Estimates, from a fitted model

For each compound: ML-estimated Poisson's ratio ν; ML-estimated thermal conductivity [W/(m K)]
YSb₂ = 0.30, 11
Gd2C = 0.28, 7.4
Al₂Nd₂SrSe₇ = 0.27, 0.66
CuAl₂Tb₂Cl₁₄ = 0.29, 0.9
InBaCuSe₃ = 0.28, 0.72
TeTaFe = 0.26, 5.3
NbHo₂PrO₇ = 0.27, 0.9
TiLiTmO₄ = 0.28, 2.3
IGa₃ = 0.27, 7.5
orthorhombic Si₁.₉₆Ge₀.₀₄N₂O (Cmc2₁) = 0.20, 26
Al₂.₃₄Pt₁.₆₆ = 0.28, 77
P₀.₀₁Hf₀.₉₉O₂ = 0.29, 8
Ag₂Se₀.₈S₀.₂ = 0.40, 0.26
Nb₃Zr₂C₂N₃ = 0.24, 29
hexagonal Ti₂.₇₆Ru₀.₂₄Ni₁.₁C₁.₈ (P6₃/mmc) = 0.27, 17
yttrium zirconate = 0.27, 2.2
InCl3 = 0.26, 1.7
Mo₄Mg₃Er₂C₃ = 0.27, 16
PtBiGd₂ = 0.31, 4.8
Ti₅SiB₂ = 0.20, 21
HoPSe₄ = 0.27, 1.8
tetragonal Lu₃Si₂ (P4/mbm) = 0.20, 7.9
Ru₀.₉₅Mn₀.₀₅ = 0.24, 65
Fe₃Sm₃Ba₂SiO₁₃ = 0.31, 2.5
NaNi₁.₄₉Sn₀.₅₁O₄ = 0.30, 4.2
Cr2V2S11 = 0.25, 2.7
YTi₄N₃ = 0.22, 21
Cr₆Ru = 0.26, 14
Cu₉Er₃Ce₂As₇ = 0.29, 1.3
Fe₂Yb = 0.28, 14
Hf₃Cr₂C₂N₃ = 0.25, 11
Ti₂B₀.₅InN₀.₅ = 0.24, 25